Learned estimates of DFT results for possibly hypothetical materials (not calculations)

| formula | symmetry | system | method | remark | result |
|---|---|---|---|---|---|
| Ba₄AgBi₈ | Pmm2 | - | ML-hybrid DFT (HSE06) | - | predicted band gap 0.00 eV |
| Si₁₆.₄Y₁₄.₅Mg₇.₃O₆₁.₈ glass | - | - | ML-DFT (r2SCAN) | a learned potential made the glass | formation energy -3.29 eV/atom |
| Cu8Ag6Ge6Mo3P15Pt8 | C2 | - | ML-r2SCAN+rVV10 | - | predicted band gap 0.00 eV |
| SrHfF₃ | Pm | Sr monovacancy (V(Sr)), defect formation energy minimized over growth conditions | ML-r2SCAN with HSE06 band edges | further charges may be stable | formation energy with Fermi level in mid gap 0.62 eV |
| GdTlTe₂ | R3̄m | - | ML-r2SCAN+rVV10 | - | hole mass 0.238 m_e |
| AsZn | P213 | (111) surface | ML-DFT (r2SCAN) | - | surface energy 0.51 J/m² |
| a-HfSiO₄–largely disordered HfPt interface, with 4.5 O/nm² at the interface | - | - | ML-DFT (r2SCAN) | a learned potential made the glass; this method failed a lab check | effective work function 4.13 eV |
| Be₅Sb₂Te₄ | Pnma | - | ML-r2SCAN+rVV10 | - | hole mass 0.37 m_e |
| TaGa₂Si | Cmmm | - | ML-DFT (r2SCAN) | - | bulk modulus 131 GPa |
| ordered Si₁.₇₅Ge₀.₂₅C | P3 | - | ML-DFT (r2SCAN) | - | bulk modulus 144 GPa |
| Y3Zr9CrCo2Ge | Fm-3m | - | ML-DFT (r2SCAN) | - | shear modulus 39.7 GPa |
| La3AlCr3Se16 | P1 | Mg on Al's site, in the growth that favours it most | ML-r2SCAN+rVV10 with HSE06 band edges | further charges may be stable | formation energy with Fermi level in mid gap 0.40 eV |